Properties predicted by machine learning for materials that may not exist (not simulated directly).

- YRh2 on a Ge(110) substrate: ML-r2SCAN with HSE06 band edges (remark: this method failed a lab check) electron barrier 0.51 eV